Output of a DFT surrogate for materials that may not exist

SnTeO4 (C2), at 300 K by ML-DFT (r2SCAN) => isotopically pure κ_ph 4 W/m·K